ML estimates for possibly hypothetical materials (not simulated directly).

According to ML-HSE06 hybrid DFT, (SF6)(F2) (Cmcm, No. 63) has a predicted band gap of 6.43 eV.
At the ML-r2SCAN meta-GGA level, the (001) face of Li2RbTe3 (C2/m, No. 12) shows an ionization energy of 3.55 eV.
At the ML-r²SCAN+rVV10 with HSE06 band edges level, P6_3/mmc InGaO3 (0001) covered by R-3m PtCoO2 (11-20) (remark: this method failed a lab check) shows an electron barrier of 0.53 eV.
At the ML-HSE06 hybrid DFT level, RuTaO5 (P-1, No. 2) shows a predicted band gap of 1.70 eV.
According to ML-r²SCAN+rVV10, P6_3/mmc nickel antimonide (0001) covered by P-3m1 platinum diselenide (0001) (remark: this method failed a lab check) has a work of separation of 1.66 J/m².
According to ML-r²SCAN with HSE06 band edges, Zn on the Ga site in AgCd2GaS4 (I-42m, No. 121) (under the most favorable growth conditions for the defect) (remark: further charges may be stable) has a formation energy with Fermi level in mid gap of 0.50 eV.
At the ML-r²SCAN+rVV10 level, amorphous Te68Zr32 oxide (remark: a learned potential made the glass) shows a density of 5.30 g/cm³.
According to an ML model of the study of a defect (r²SCAN+rVV10, against HSE06's band edges), Cu on the Ca site in CaSn3Te4 (I4_132, No. 214) (remark: further charges may be stable) has a defect's formation energy in mid-gap, under the growth that favours it of -0.18 eV.
At the ML-r2SCAN meta-GGA level, ruthenium in rhodium at 800 K shows a free energy of segregation to grain boundaries of -0.10 eV.
According to ML-r2SCAN meta-GGA, Mo5Fe6Si (Immm, No. 71) has a predicted band gap of 0.00 eV.
At the ML-HSE06 hybrid DFT level, the (110) face of Sr3RaON2 (P4/mmm, No. 123) (from the bulk band edges) shows an ionization energy of 2.20 eV.
At the ML-r²SCAN+rVV10 with HSE06 band edges level, aluminum (001) on top of barium fluoride (111) shows an electron barrier of 2.54 eV.
At the ML-HSE06+SOC level, the HgxCd1−xS (x = 0.4375)/In0.125Al0.875As0.5Sb0.5 interface on a (110) In0.486Ga0.514As substrate (remark: this method failed a lab check) shows a hole barrier from the first layer into the second of -1.12 eV.
According to ML-r²SCAN+rVV10 with HSE06 band edges, P-3m1 tin diselenide (0001) covered by P-3m1 silver subfluoride (10-10) (remark: this method failed a lab check) has an electron barrier of 0.06 eV.
At the ML-r2SCAN meta-GGA level, ordered Zr0.2Ti0.8O (R-3m, No. 166) shows a shear modulus of 130 GPa.
According to ML-r2SCAN meta-GGA, Ba3TiZr2O9 (P-3m1, No. 164) has a shear modulus of 106 GPa.